Machine-learning estimates for materials that may not exist (not simulated directly).

1. MgSTe (Te content 68.75%)/In0.3125Ga0.6875As0.5Sb0.5, strained to InP (001): ML-HSE06+SOC (remark: this method failed a lab check) valence band lineup (MgS0.3125Te0.6875 measured from In0.3125Ga0.6875As0.5Sb0.5) -1.2 eV
2. monoclinic Ni3Ta2Cs3S8 [C2]: ML-r2SCAN+rVV10 estimated bandgap energy 0.4 eV
3. orthorhombic OsSe2Cl12 [Fdd2]: ML-r2SCAN+rVV10 effective hole mass 9 mₑ
4. CdTe/AlSb, strained to InAs0.6875Sb0.3125 (110): ML-HSE06+SOC (remark: this method failed a lab check) valence band lineup (CdTe measured from AlSb) -0.2 eV